Estimates for ideal, clean interfaces

We ran estimated r2SCAN+rVV10 on Nb$_3$B$_4$(001) deposited on NaH(100) (remark: this method failed a lab check: work of separation) and found that its separation work is 1.02 J/m^2. When cubic La(111) deposited on Li$_3$P(0001) is calculated with estimated r2SCAN+rVV10 (remark: this method failed a lab check: work of separation), the separation work is 1.01 J/m^2. We ran estimated r2SCAN+rVV10 on Fm-3m NaBr(110) on Pa-3 PtP2(110) and found that its separation work is 0.62 J/m^2. When R-3m YOF(0001) on C2/c Y2GeO5(20-1) is calculated with estimated r2SCAN+rVV10, the separation work is 1 J/m^2. When Pd$_4$Se(100) deposited on Hf$_5$Ge$_3$(10$\bar{1}$0) is calculated with estimated r2SCAN+rVV10, the separation work is 4.79 J/m^2. We ran estimated r2SCAN+rVV10 on Ni$_2$B(101) deposited on TiB$_2$(10$\bar{1}$2) and found that its separation work is 4.5 J/m^2. We ran estimated r2SCAN+rVV10 on CdSnP$_2$(100) deposited on AgLaOS(001) and found that its separation work is 0.97 J/m^2. When Na$_2$PtO$_2$(001) deposited on CaTiO$_3$(001) is calculated with estimated r2SCAN+rVV10, the separation work is 0.82 J/m^2. When Er(0001) deposited on BaAgSb(10$\bar{1}$0) is calculated with estimated r2SCAN+rVV10 (remark: this method failed a lab check: work of separation), the separation work is 1.23 J/m^2. When Au(111) deposited on NbGe$_2$(10$\bar{1}$0) is calculated with estimated r2SCAN+rVV10, the separation work is 2.39 J/m^2. We ran estimated r2SCAN+rVV10 on Ti$_2$Se(100) deposited on YGe(111) and found that its separation work is 2.27 J/m^2. We ran estimated r2SCAN+rVV10 on ScSi(010) deposited on MgTe(10$\bar{1}$0) (remark: this method failed a lab check: work of separation) and found that its separation work is 0.93 J/m^2. When cubic CdSe(111)A deposited on Ge$_2$As$_2$Te$_5$(0001) is calculated with estimated r2SCAN+rVV10, the separation work is 0.29 J/m^2. We ran estimated r2SCAN+rVV10 on LaOF(100) deposited on cubic CdS(110) and found that its separation work is 1.17 J/m^2. When Ti-terminated Ti$_3$SiC$_2$(0001) covered by Cu(001) is calculated with estimated r2SCAN+rVV10 (remark: this method has passed no lab check, and failed one on pairs that react), the ideal work of separation (W$_{sep}$) is 4.29 J/m^2. When β-silicon nitride-structured Si$_3$N$_4$(0001) covered by Y(0001) is calculated with estimated r2SCAN+rVV10 (remark: this method failed its lab check), the ideal work of separation (W$_{sep}$) is 3.11 J/m^2.